Please note that all values here are machine-learned estimates of the indicated method's results, not actual calculations or measurements. Some random noise has been added.

Result for Sn(100) on rock salt-type NbN(001) with H at a coverage of 1.20 ML between them (remark: this method has passed no lab check, and failed one on pairs that react), ML-r2SCAN+rVV10 level, work of separation: 0.91 J/m².
Property: work of separation after relaxation; system: a layer of Au(001) on a substrate of IrO2(110) (rutile structure) with a sheet density of 5.0e14 F atoms per cm² sandwiched between them (remark: this method has passed no lab check, and failed one on pairs that react); ML-r2SCAN+rVV10 value: 1.4 J/m².
What does ML-HSE06 give for the pairwise binding energy of the nearest-neighbour pair of substitutional Fe on the Si site and Ta substituting for Si in silicon (remark: all defects neutral)? 2.2 eV.
In the case of a layer of Ca(111) on a substrate of ScB2(10-11) (aluminium diboride structure) with Al at 1.67 monolayer coverage sandwiched between them (remark: this method has passed no lab check, and failed one on pairs that react), the relaxed work of separation (impurity left on the energetically preferred surface) from ML-r2SCAN+rVV10 is 1.63 J/m².
